formula	method	result
KBr (100) [Fm-3m]/Li2CN2 (213) [I4/mmm], coincidence cell 2	ML-r2SCAN+rVV10 with HSE06 band edges	valence band offset (KBr relative to Li2CN2) -1.31 eV
AgScO2 (01-12) [R-3m]/CaF2 (110) [Fm-3m]	ML-r2SCAN+rVV10 with HSE06 band edges	valence band offset (AgScO2 relative to CaF2) 4.03 eV
CaS (100) [Fm-3m]/OsAs2 (101) [Pnnm]	ML-r2SCAN+rVV10 with HSE06 band edges	valence band offset (CaS relative to OsAs2) -1.51 eV
AgInO2 (01-12) [R-3m]/LaAlO3 (110) [Pm-3m]	ML-r2SCAN+rVV10 with HSE06 band edges	valence band offset (AgInO2 relative to LaAlO3) 0.97 eV